{"formula": "Y3Pt2In7", "sg": "Cmmm", "xc": "ML-DFT-r2SCAN", "reflectivity at the dip [%]": 48.5}